Output of a DFT surrogate for possibly hypothetical materials (not simulated directly):

With ML-r²SCAN, we obtain for monoclinic titanium gallium silicide Ti₂GaSi(101̄) in P2₁/m a specific surface energy of 1.75 J/m^2.